Predictions of a model fitted to DFT:

1. amorphous Si53C39H8 at 2.591 g/cm³: ML-r2SCAN+rVV10 (remark: a learned potential made the glass) formation energy relative to the pure elements 0.18 eV atom⁻¹
2. non-crystalline (SiO₂)₀.₅₉₈(MgO)₀.₁₉₆(ZrO₂)₀.₁₇₅(B₂O₃)₀.₀₃₁: ML-r2SCAN+rVV10 (remark: a learned potential made the glass) formation energy relative to the pure elements -3.05 eV atom⁻¹
3. non-crystalline W₆₇Si₁₃N₂₀: ML-r2SCAN meta-GGA (remark: a learned potential made the glass) formation energy relative to the pure elements 0.12 eV atom⁻¹
4. amorphous Al61Sr24Si15 oxide: ML-r2SCAN+rVV10 (remark: a learned potential made the glass) formation energy relative to the pure elements -3.24 eV atom⁻¹
5. amorphous Zr63Ta30Hf7 oxide: ML-r2SCAN+rVV10 (remark: a learned potential made the glass) formation energy relative to the pure elements -3.47 eV atom⁻¹
6. non-crystalline (Al₂O₃)₀.₅₁₆(SiO₂)₀.₃₈₇(Y₂O₃)₀.₀₉₇: ML-r2SCAN+rVV10 (remark: a learned potential made the glass) formation energy relative to the pure elements -3.23 eV atom⁻¹
7. non-crystalline Ge₂₄As₂₈Te₁₂Se₃₆: ML-r2SCAN+rVV10 (remark: a learned potential made the glass) formation energy relative to the pure elements -0.04 eV atom⁻¹
8. amorphous Te92Ti8 oxynitride with 30% N: ML-r2SCAN+rVV10 (remark: a learned potential made the glass) formation energy relative to the pure elements -0.95 eV atom⁻¹